These calculated values have been blurred a little, so none is exact.

Here the metastable (-2/-3) CTL below the CBM for a Sr–Al defect pair (Sr_Hf–Al_Hf) in m-HfO2 is given by approximate HSE06 as 3.83 eV.
The approximate HSE06 result for the metastable donor ionization energy (+1/0) of an In–In defect pair (In_Cd–In_Cd) in zinc-blende CdTe (F-43m, No. 216) is about -0.46 eV.
In the case of a Zr–N defect pair (Zr_Sc–N_O) in cubic Sc2O3 (Ia-3, No. 206), the metastable (+4/+3) CTL below the CBM from approximate HSE06 is 4.6 eV.
Method: approximate HSE06; property: metastable donor ionization energy (+1/0); structure: an O–H defect pair (O_i–H_i) in m-ZrO2; value: 2.44 eV.
The approximate HSE06 data give the metastable (+2/+1) CTL below the CBM for a vacancy–Si defect pair (V_O–Si_Ga) in monoclinic Ga2O3 as 2.2 eV.
The metastable donor ionization energy (+1/0) for a vacancy–La defect pair (V_Sr–La_Sr) in tetragonal SrTiO3 (remark: sensitive to the host's soft mode; the perfect host can distort, which the reference lacks; La_Sr–v_Sr(+1) has rearranged away from the named sites; the host may rearrange around La_Sr–v_Sr(+1)), according to approximate HSE06, is 2.4 eV.
For a H–Cl defect pair (H_i–Cl_Se) in cubic ZnSe, the metastable donor ionization energy (+1/0) at the approximate HSE06 level of theory is about 1.90 eV.
Next is a N–Ge defect pair (N_O–Ge_Zr) in baddeleyite (ZrO2), where approximate HSE06 puts the metastable (+3/+2) CTL below the CBM at 2.81 eV.
With exchange and correlation described by approximate HSE06, the metastable (+2/+1) CTL below the CBM for a vacancy–Cl defect pair (V_Te–Cl_Te) in ZnTe (F-43m, No. 216) (remark: the host may rearrange around Cl_Te–v_Te(+1)) is about 2.29 eV.
The short answer is that the approximate HSE06 metastable (0/-1) CTL below the CBM for a H interstitial defect (H_i) in monoclinic HfO2 is 3.16 eV.
System: Al on Si's site next to interstitial O in diamond cubic Si (Fd-3m); functional: approximate HSE06; metastable donor ionization energy (+1/0): about 1.1 eV.
